All results below come from a machine-learned surrogate that estimates what the named method would give; none is a calculation or measurement. Some random noise has been added.

The ML-HSE06 binding energy of the complex (positive if bound) for neutral pair from neutral constituents for a P_{O}-O_{i} pair in ZrSiO4 (I4_1/amd, #141) is 2.6 eV.
Evaluating the pair binding energy (positive means attraction) for neutral defects for the scandium–zinc complex (Sc$_{i}$–Zn$_{i}$) in gallium antimonide-I with ML-HSE06 gives 0.91 eV.
In the ML-HSE06 description of an arsenic vacancy next to an antimony-on-arsenic substitution in zinc-blende gallium(III) arsenide (F-43m), the binding energy (positive if they attract) (between neutral defects) is 0.58 eV.
The entry for the complex formed by a Re atom occupying a B lattice site and a W atom occupying a B lattice site in cubic BAs records the ML-HSE06 binding energy for neutral pair from neutral constituents (positive = bound) as -0.01 eV.
Modelling a sulfur–iron defect pair (S_Se–Fe_i) in ZnSe (zinc monoselenide) with ML-HSE06, one finds that the binding energy (positive if they attract) (between neutral defects) is 0.6 eV.
ML-HSE06 complex binding energy (> 0 is attractive) for neutral pair from neutral constituents for B on Hf's site next to interstitial Pd in monoclinic HfO2 (P21/c): 5.6 eV.
[ML-HSE06] The binding energy (positive if they attract) (between neutral defects) for the In–Na complex (In_La–Na_La) in A-La2O3 is about 0.9 eV.
